Neural-network predictions for known or invented materials (not simulated directly)

Calculations on Hf(0001) on TaB(101) (CrB structure) with ML-r²SCAN+rVV10 (remark: this method failed a lab check) yield a work of separation of 4.56 J/m².